Learned estimates of DFT results for real and hypothetical materials:

formula  space group  case  functional  remark  result
Pd<sub>3</sub>Sn on a GaAs(100) substrate  -  -  ML-r2SCAN with HSE06 band edges  this method failed a lab check  electron barrier 0.70 eV
Zr(0001)/1L-arsenene  -  -  ML-r2SCAN+rVV10  -  unrelaxed work of separation 4.05 J/m²
Na<sub>2</sub>O(110) (antifluorite type)/Pb(111) interface  -  -  ML-r2SCAN+rVV10 with HSE06 band edges  -  electron barrier 0.75 eV
melt-quenched amorphous (SiO<sub>2</sub>)<sub>0.561</sub>(La<sub>2</sub>O<sub>3</sub>)<sub>0.237</sub>(Y<sub>2</sub>O<sub>3</sub>)<sub>0.201</sub>  -  -  an ML model of a learned potential  -  density 4.68 g/cm³
Na<sub>5</sub>AuO<sub>2</sub>Se  P4/mmm  -  ML-r2SCAN  -  mean electron effective mass 0.80 electron masses
CrZrTi<sub>2</sub>S<sub>6</sub>  R3  (3-1-21)-oriented surface  ML-r2SCAN  -  work function 4.82 eV
Ba<sub>3</sub>CaMg<sub>4</sub>Sb<sub>6</sub>As<sub>2</sub>  Pm  -  ML-r2SCAN+rVV10  -  estimated band gap 0.00 eV
Cd<sub>3</sub>AsN  Pnma  (1 0 0)-oriented surface, from the bulk band edges  ML-r2SCAN  -  ionization potential 4.47 eV